Estimated by a model fitted to DFT

Fm-3m Li2Se(110) on F-43m TmNiSb(110) by estimated r2SCAN+rVV10 → ideal work of separation (W_sep) 1.35 J/m2
cubic SrZrO3(110) on BeSe(110) by estimated r2SCAN+rVV10 → ideal work of separation (W_sep) 1.14 J/m2
Er(10-10) on Zr3AlN(001) by estimated r2SCAN+rVV10 → ideal work of separation (W_sep) 2.71 J/m2
Ni(111) on NbSe2(0001) by estimated r2SCAN+rVV10 → ideal work of separation (W_sep) 1.95 J/m2
Ti3AlN(110) on NbIr(100) by estimated r2SCAN+rVV10 → ideal work of separation (W_sep) 5.67 J/m2
ZrSiS(001) on K2PdCl6(111) by estimated r2SCAN+rVV10 (remark: this method failed a lab check: work of separation) → ideal work of separation (W_sep) 0.3 J/m2
P6/mmm NbAu2(10-11) on P-421c Pd4Se(001) by estimated r2SCAN+rVV10 → ideal work of separation (W_sep) 3.45 J/m2
Pt(110) on K2PtCl6(110) by estimated r2SCAN+rVV10 (remark: this method failed a lab check: work of separation) → ideal work of separation (W_sep) 0.87 J/m2